Machine-learning estimates, not calculations

| compound | functional | work of separation W_sep [J/m2] |
|---|---|---|
| P63/mmc Ru(10-11) on Pnma Ir2Si(100) | estimated r2SCAN+rVV10 | 4.86 |